CuPd(110) deposited on Al-ended Ti$_2$AlN(0001) by ML-r2SCAN+rVV10 (remark: this method failed a lab check) -> interface separation energy 4.0 J m-2
Zr3SiGe [P4/mbm], (111) surface by ML-DFT-r2SCAN -> work function 4.0 eV
RuSi$_3$ [Cmce] by ML-DFT-r2SCAN -> plasma frequency 2.2 eV
Mn$_2$CrFe$_2$CoTe$_4$O$_4$ [R3m], (11-20) slab by ML-DFT-r2SCAN -> energy of fluorine adsorption with the regularized-restored SCAN (r²SCAN) functional -1.2 eV
Hf$_2$Sc$_6$TaTi$_4$Nb$_2$Si$_9$ [Cmcm] by ML-DFT-r2SCAN -> estimated bandgap 0.0 eV
NiIrF$_6$ [R-3] by ML-DFT-r2SCAN -> conduction-band effective mass 14 m_e
hexagonal CdS(11-20) on a CdZnTe$_2$(100) [zincblende (110)] substrate, fit 2 by ML-r2SCAN+rVV10 (remark: this method failed a lab check) -> work of separation per unit area 0.4 J m-2
MnRu on amorphous HfO2 by ML-DFT-r2SCAN (remark: a learned potential made the glass) -> unrelaxed W$_{sep}$ 2.2 J m-2
Sr$_2$MgAlN$_3$ [P-1], (12-2) slab by ML-DFT-r2SCAN -> ionization potential 2.5 eV
Ba$_{12}$Ca$_2$SiPd$_3$Pt$_2$ [C2/c] by ML-r2SCAN+rVV10 -> B$_0$ 17 GPa
glassy 87.6HfO$_2$–7.9Al$_2$O$_3$–4.5Y$_2$O$_3$ (mol%) by ML-r2SCAN with HSE06's shift (remark: a learned potential made the glass; this method failed a lab check) -> estimated Tauc optical gap 5.5 eV
Ca7Ga7Ag2 [R3m] by ML-DFT-r2SCAN -> plasma frequency 2.4 eV
Bi2CdSe4 [R-3m] by ML-DFT-r2SCAN -> high-frequency dielectric constant ε$_∞$ (r2SCAN) 13
4H-SiC(000-1)–TiAl$_3$ interface by ML-r2SCAN with HSE06 band edges (remark: this method failed a lab check) -> electron Schottky barrier 2.2 eV
W [Im-3m], dilute Fe solute by ML-DFT-r2SCAN -> heat of solution ΔH$_{sol}$ from the pure element 1.0 eV
Sr$_3$SnI$_2$ [C2/m] by ML-r2SCAN+rVV10 -> shear modulus G 12 GPa
KNdS2 [R-3m], Cl on S's site by ML-r2SCAN+rVV10 with HSE06 band edges (remark: further charges may be stable; 4f levels left out) -> (1+/0) charge transition level above the VBM 3.0 eV
Lu$_5$Rh$_3$ [P6$_3$/mcm], (10-12) slab by ML-DFT-r2SCAN -> work function 3.3 eV
LaY3Ti4O12 [Pm] by ML-r2SCAN+U (remark: without LO-TO splitting) -> highest-frequency Γ mode without LO–TO splitting 665 cm⁻¹
La$_3$H$_2$O$_7$ [Cmcm], neutral La vacancy, under lanthanum-rich conditions by ML-r2SCAN+U -> E$_f$ 11.5 eV
CrCoSb2 [Cmcm] by ML-r2SCAN+rVV10 -> enthalpy of formation 0.0 eV/atom
Mg$_8$Cd$_3$Hg$_2$S$_{13}$ [R-3m], (01-18) slab by ML-DFT-r2SCAN -> surface energy γ 0.5 J m-2
Ti$_2$WO$_6$ [P-31m], (2-1-12) slab, from the bulk band edges by ML-r2SCAN+U -> ionization potential 5.2 eV
Na$_2$S(111) on a Ga$_2$AsP(100) [zincblende (110)] substrate by ML-r2SCAN+rVV10 (remark: this method failed a lab check) -> work of separation per unit area 0.3 J m-2